Learned estimates of DFT results for possibly hypothetical materials (not simulated directly)

- rhombohedral KLaS2(10-14)/monoclinic HfSe3(001) junction: ML-r²SCAN+rVV10 (remark: this method failed a lab check) work of separation 0.3 J/m²
- P42/mnm IrO2(100) on Fm-3m LiCl(100), fit 2: ML-r²SCAN+rVV10 with HSE06 band edges (remark: this method failed a lab check) electron barrier 4.7 eV
- β-Al0.25Ga1.75O3/β-Sc2O3 on β-In0.25Ga1.75O3(−201): an ML model of a dielectric-dependent hybrid + spin-orbit coupling (remark: this method failed a lab check) hole barrier from the first layer into the second 0.0 eV
- Ba2 Ca15 Sb12 Sr1 (#15): ML-HSE06 hybrid DFT electronic permittivity 8.0
- Pnma Cr3C(010) on P2/c ZnWO4(010): ML-r²SCAN+rVV10 (remark: this method failed a lab check) work of separation 2.6 J/m²
- Te4 Y3(211) slab (#55): ML-r²SCAN+rVV10 work function 3.7 eV
- P21/m MoTe2(001) on P63mc GaP(10-10): ML-r²SCAN+rVV10 (remark: this method failed a lab check) work of separation 0.3 J/m²
- S1 Se6 Zn7 (#160): ML-r2SCAN meta-GGA electronic permittivity by r2SCAN 6.2
- KNbO3/YInO3 interface grown on K0.5Ag0.5NbO3(001): an ML model of a dielectric-dependent hybrid + spin-orbit coupling (remark: this method failed a lab check) electron barrier from the first layer into the second 2.0 eV
- KNbO3 (R3c), (11-20) surface: ML-r2SCAN meta-GGA ionization energy 6.8 eV
- crystalline Ni3Be on amorphous Al2O3: ML-r2SCAN meta-GGA (remark: a learned potential made the glass) unrelaxed work of separation 1.8 J/m²
- Al1 O6 Sb1 Ti1(110) slab (#102): ML-r2SCAN meta-GGA ionization energy 7.9 eV